At the ML-r2SCAN+rVV10 level, the tetragonal Cs1 Rb1 Se2 Sn1 Te2 Zr1 (100) surface (P4mm) shows an ionization potential of 4.1 eV.

According to ML-DFT-r2SCAN, the (001) surface of CsHgAlSe3 (C2/c) has an ionization potential of 4.9 eV.

According to ML-DFT-r2SCAN, the (01-1) surface of RbSr2IO6 (P1) has an ionization potential of 4.2 eV.

According to ML-DFT-r2SCAN, the tetragonal I1 Lu1 O1 (001) surface (P4/nmm) has an ionization potential of 6.6 eV.